Estimates, from a fitted model

# ML-estimated band gap [electron-volts]; ML-estimated modulus of rigidity [GPa]
Ti0.5Te0.5O2 is 3.23 40.9
K0.67Co0.1Rh0.9O2 is 0.95 33.2
Ba0.2Pb0.8S is 1.29 25.9
Tl2Cu2SnO4 is 1.80 18.5
La4Ge3Te6S6 is 1.36 19.6
Be2Cl17Li4N3Pr6 is 4.66 18.7
CuPTe3 is 0.79 11.3
KErS3 is 2.46 20.5
CoBiB5O10 is 3.26 79
Zn2Br0.7NCl0.3 is 3.11 31.2
Gd3Si2Se8Cl is 2.21 22.1
Sn0.4Ge0.6S is 1.37 20.7
CsEuTe2 is 1.24 11.4
hexagonal Bi3TeAuO9 (P6_3, hexagonal) is 2.20 35.2
hexagonal Ga0.67In1.33Se3 (P6_1, hexagonal) is 2.10 16.8
Li3BiO4 is 2.90 46.7
NaIn(SnSe3)2 is 1.82 12.4
orthorhombic MgAg2GeS4 (Pmn2_1, orthorhombic) is 2.67 17.3
Ca3Sb2ZnO9 is 4.35 66
PbZnCl4 is 4.63 9.4
Li2KSb is 1.49 15.7
Na2Hf3MnSe8 is 1.41 17.4
Zn0.75Cd0.25AgAsS3 is 2.10 17.2
S1.99OsSb0.01 is 2.05 138
EuCdSiSe4 is 2.42 18.8
CuAl0.03In0.97Te2 is 1.01 19.9
Ca5Mn9O15 is 3.70 68
GaP6 is 1.22 31.0
Na0.45Li0.05GeSn1.75O4 is 2.99 21.7
SnC is 1.62 97
Er0.96Eu0.04H3O3 is 5.55 35.6
SrTb2SiGaH7 is 1.89 46.5